Formula & Symmetry & System & Functional & Remark & Result \\
\hline
thallium monobromide (TlBr) & Pm-3m & (221) facet & ML-r2SCAN+rVV10 & - & surface energy 0.29 J/m² \\
BaZnOS(110) deposited on Y₃TaO₇(100), lattice match 3 & - & - & ML-r2SCAN+rVV10 with HSE06 band edges & - & valence offset (film less substrate) 1.50 eV \\
BL WO₂I₂ & - & - & ML-r2SCAN+rVV10 & this method failed a lab check & work of separation 0.262 J/m² \\
Cr4Al & I4/mmm & neutral Al vacancy, Al-rich & ML-r²SCAN & - & formation energy 3.09 eV \\
HoN(100)/GaP(110) interface & - & - & ML-r2SCAN+rVV10 & this method failed a lab check & work of separation 0.73 J/m² \\
junction between Zn₀.₇₅Mg₀.₂₅Se₀.₃₇₅Te₀.₆₂₅ and GaSb on a (001) InP substrate & - & - & ML-HSE06+SOC & this method failed a lab check & electron barrier from the first layer into the second -0.09 eV \\
Ta(110)–lithium metasilicate-structured Li₂SiO₃(100) interface & - & - & ML-r2SCAN+rVV10 with HSE06 band edges & - & electron barrier 2.06 eV \\
Y₂Co₅Cu₅ intermetallic & Fd-3m & - & ML-r²SCAN & - & shear modulus 51 GPa \\